Estimates, from a fitted model

For each compound: ML-estimated elastic constant c11 [gigapascals]; ML-estimated incompressibility [gigapascals]
K$_2$CdI$_4$: 19.7, 11.1
Co$_3$In$_2$F$_{12}$: 102, 59
NaZn$_4$SbO$_7$: 192, 131
Ag0.92Au0.08: 137, 109
ErW2Ge2: 247, 156
Al$_6$Si$_3$P$_2$: 138, 79
Ce$_{0.25}$Zr$_{0.75}$O$_2$: 309, 160
SrMg(CO$_3$)$_2$: 187, 83
CsTcO$_4$ (caesium pertechnetate): 26.8, 16.9
Ce$_{0.05}$Y$_{0.95}$Si$_{1.67}$: 152, 92
Ti$_{0.65}$V$_{0.35}$: 143, 115
BaPrFe$_{0.95}$In$_{0.05}$CuO$_{5.15}$: 248, 110
Cu0.96Au0.04: 175, 145
Nb$_{0.19}$Mo$_{0.81}$: 413, 245
Fe$_{0.84}$Mn$_{0.16}$: 205, 139
Ag$_3$In$_3$Na$_2$Pr$_2$Se$_{10}$: 78, 44.9
Mn$_5$GeB$_2$: 287, 157
Li$_6$NiI$_8$: 28.4, 18.3
InAsSe$_4$: 33.5, 21.1
RbPbF$_3$ (rubidium lead trifluoride): 72, 34.1
Al$_{0.6}$Y$_{0.4}$N: 258, 153
In$_{0.83}$Sn$_{0.17}$: 48.4, 42.2
LaRu$_4$Sb$_{11.9}$Ge$_{0.1}$: 176, 98
CaMg0.99Hg0.01C2O6: 205, 94